ML-DFT (r2SCAN) gives La2CoZnAs2O2 [P-4m2] (at 300 K) a percentage of the inverse lifetime of heat-carrying phonons due to four-phonon collisions of 8.6.
ML-DFT (r2SCAN) predicts that monoclinic Mg5ZnTe4CSe [#4] (at T = 300 K) has a percentage of the inverse lifetime of heat-carrying phonons due to four-phonon collisions of 12.4.